Learned estimates of DFT results (not calculations):

Mg₉NiRu₆Au₂O₂₅ (space group Cmc2₁, no. 36) by ML-DFT (r2SCAN) => vibrational Helmholtz free energy at 1000 K -189 meV per atom
Ba₃Sb₂O (space group Pbam, no. 55) by ML-r2SCAN shifted to the HSE06 gap => ideal solar cell efficiency η (thickness L = 0.5 μm, direct absorption) 21.5 %
ScBi₂O₄F (space group P4/mmm, no. 123) by ML-hybrid DFT (HSE06) => predicted fundamental gap including spin–orbit effects 2.22 eV
Li₃Mn₅Fe₅Pt₅ (space group Pmmn, no. 59) by ML-DFT (r2SCAN) => E(lowest non-FM order) − E(FM) -28 meV per magnetic atom
MgSnN₂ (space group I4̄2d, no. 122) by ML-DFT (r2SCAN) => electron effective mass for density of states calculations 0.173 m_e
interface of InGaAs (In fraction 0.8125) with GaAsSb (Sb fraction 0.625), coherently strained to (001)-oriented InAs₀.₆₈₇₅P₀.₃₁₂₅ by ML-HSE06 + spin-orbit coupling => predicted energy gap of In₀.₈₁₂₅Ga₀.₁₈₇₅As 0.353 eV
Ra₃(PO₄)₂ (space group P3̄, no. 147) by ML-r2SCAN, of the electrons alone, at long wavelengths => refractive index n 1.71
Cu₂HgCl₄ (space group I4/m, no. 87) by ML-r2SCAN + spin-orbit coupling => valence-band spin-splitting energy 0.00 meV
Li₂BaP₂O₇ (space group C2/c, no. 15), calculated at 300 K by ML-DFT (r2SCAN) => volumetric specific heat at constant volume 2.15 MJ/(m³ K)
NaSnVF6 (space group P-31c) by ML-r2SCAN+U and HSE06 => refractive index anisotropy (Δn) 0.017
YPtNbO₆ (space group P3̄1c, no. 163) by ML-r2SCANh => magnetic moment 0.000 μ_B/atom
CsCaIn₅Pt₂ (space group R3̄m, no. 166) by ML-DFT (r2SCAN) => reflectance at 650 nm 60.9 %
Ge₃BTe₃N (space group R3m, no. 160) by ML-r2SCAN+rVV10 => cohesion energy 3.86 eV atom⁻¹
Nb₃PdSi₃Ge₂ (space group P6̄2m, no. 189) by ML-DFT (r2SCAN) => ε2^inter(0.5 eV) 54
Rb3Hf3VTe2O14 (space group P4bm) by ML-DFT (r2SCAN) => separation of the two highest valence bands in the VBM spin channel 0.031 eV
Ba2Sr2CaLa (space group R3m) by ML-DFT (r2SCAN) => L* 81.5
Ta₂GeC (space group P6₃/mmc, no. 194) by ML-DFT (r2SCAN) => vibrational Helmholtz free energy at 100 K 48.1 meV per atom
Ba2InSbP (space group P21/m) by ML-r2SCAN+rVV10 => atomization energy per atom with SOC 3.64 eV atom⁻¹
film of tetragonal Sn(110) on trigonal MgBr₂(0001) by ML-r2SCAN+rVV10 => minimum distance across the interface d_min 3.75 Å
Al₅H₆N₂O₂ (space group Ibam, no. 72) by ML-r2SCAN + spin-orbit coupling => coefficient α of the linear-in-k spin splitting in the conduction band 0.0000 eV Å
SrMo₃O₁₀ (space group P2₁/c, no. 14) by ML-r2SCANh, of the electrons alone, at long wavelengths => refractive index n 2.04
Li₂Mg₃Cl₈ (space group Cm, no. 8) by ML-r2SCAN shifted to the HSE06 gap => birefringence Δn at long wavelengths 0.0082
Zn₂SiO₄ (space group I4̄2d, no. 122), Cr-for-Zn substitution, growth conditions giving the lowest defect formation energy by ML-r2SCAN with HSE06 band edges (remark: further charges may be stable) => defect formation energy ΔHD,q (q = +1, EF = EV) -1.75 eV
film of tetragonal BaMoO₄(001) on trigonal SiO₂(101̄0) by ML-r2SCAN+rVV10 => interface dipole (ID) -2.39 eV